Estimated by a model fitted to DFT

When I4/mcm RbN3(001) on Fm-3m RbF(100) is calculated with ML-predicted r2SCAN+rVV10, the work of interfacial separation is 0.2 J m-2. When trirutile magnesium bismuthate (100) covered by silica (001) (I-42d) is calculated with ML-predicted r2SCAN+rVV10, the work of interfacial separation is 2.2 J m-2. We ran ML-predicted r2SCAN+rVV10 on fcc actinium (111) covered by hexagonal chromium antimonide (0001) and found that its work of interfacial separation is 2.2 J m-2. We ran ML-predicted r2SCAN+rVV10 on P63/mmc ScTe(10-10) on P63/mmc PtSn(10-11) and found that its work of interfacial separation is 1.4 J m-2. We ran ML-predicted r2SCAN+rVV10 on Pbcn AlTaO4(010) on Aea2 Si2CN4(100) and found that its work of interfacial separation is 2.1 J m-2. When CsCl-type YbPd (111) covered by hexagonal palladium silicide (11-21) is calculated with ML-predicted r2SCAN+rVV10, the work of interfacial separation is 2.8 J m-2. We ran ML-predicted r2SCAN+rVV10 on R-3m NaInSe2(01-12) on Fd-3m Mg2GeO4(110) and found that its work of interfacial separation is 0.8 J m-2. When B2 ErMg (110) covered by cubic titanium carbide (100) is calculated with ML-predicted r2SCAN+rVV10, the work of interfacial separation is 2.6 J m-2. We ran ML-predicted r2SCAN+rVV10 on orthorhombic thorium disulfide (001) covered by hcp lutetium (10-11) (remark: this method failed a lab check: work of separation) and found that its work of interfacial separation is 2.2 J m-2. When orthorhombic nickel monosilicide (001) covered by cubic YMg (110) is calculated with ML-predicted r2SCAN+rVV10, the work of interfacial separation is 3 J m-2. We ran ML-predicted r2SCAN+rVV10 on perovskite potassium magnesium hydride (110) covered by cubic aluminum phosphide (110) and found that its work of interfacial separation is 1.4 J m-2. We ran ML-predicted r2SCAN+rVV10 on h-YInO3 (10-10) covered by cubic ScAuSn (100) and found that its work of interfacial separation is 2.2 J m-2.